Estimated by a model fitted to DFT

{"formula": "wurtzite GaN", "sg": "P63mc", "case": "extra, interstitial Cl atom beside O replacing a N atom", "xc": "ML-estimated HSE06", "equilibrium binding energy at the valence band's top [eV]": -0.39}
{"formula": "zinc-blende BAs", "case": "Co atom at an interstitial site next to a F atom at an interstitial site", "xc": "estimated HSE06", "binding energy (positive if they attract) (between neutral defects) [eV]": 2.45}
{"formula": "α-Al2O3", "sg": "R-3c", "case": "single Te atom replacing O in the first coordination shell of one La atom in place of a host Al atom", "xc": "surrogate HSE06", "charge-conserving binding energy for La_Al(0) + Te_O(0) → La_Al–Te_O(0) [eV]": 0.57}
{"formula": "HfSiO4", "sg": "I41/amd", "case": "Sr_Si-O_i pair", "xc": "estimated HSE06", "complex binding energy, Sr_Si(+1) + O_i(+1) → Sr_Si–O_i(+2) [eV]": 1.86}
{"formula": "4H-SiC", "case": "Si on the C site next to a Cl_i interstitial", "xc": "estimated HSE06", "defect-pair binding energy for Si_C(+1) + Cl_i(+1) → Si_C–Cl_i(+2) [eV]": 0.7}
{"formula": "monoclinic HfO2", "case": "Be atom occupying a Hf site next to Ti on the Hf site", "xc": "ML-predicted HSE06", "energy gain upon Be_Hf(-2) + Ti_Hf(-2) → Be_Hf–Ti_Hf(-4) [eV]": -0.53}
{"formula": "α-quartz SiO2", "case": "As on Si's site next to Ca on Si's site", "xc": "surrogate HSE06", "energy gain upon As_Si(+1) + Ca_Si(-1) → As_Si–Ca_Si(0) [eV]": 1.81}
{"formula": "sinoite (Si2N2O)", "case": "Ge on Si's site next to Ge on Si's site", "xc": "surrogate HSE06", "binding energy (positive if they attract) (Ge_Si(-2) + Ge_Si(-2) → Ge_Si–Ge_Si(-4)) [eV]": -1.57}
{"formula": "zinc-blende ZnTe", "case": "complex of the Si-on-Zn substitution and an interstitial Mn atom at nearest-neighbour separation", "xc": "ML-predicted HSE06", "fixed-charge binding energy (q = +3) [eV]": -0.43}
{"formula": "monoclinic ZrO2", "case": "Ba on Zr's site next to N on O's site", "xc": "estimated HSE06", "binding energy (positive if they attract) (Ba_Zr(0) + N_O(+3) → Ba_Zr–N_O(+3)) [eV]": 2.92}
{"formula": "beta-Si3N4", "case": "vacant N site paired with Sn on the Si sublattice at nearest-neighbour distance", "xc": "ML-estimated HSE06", "binding energy (positive if they attract) (Fermi level at the conduction band's bottom) [eV]": 0.55}
{"formula": "tetragonal SrTiO3", "sg": "I4/mcm", "case": "Se_O-V_Ti complex", "xc": "ML-HSE06", "equilibrium binding energy at mid-gap [eV]": 1.21}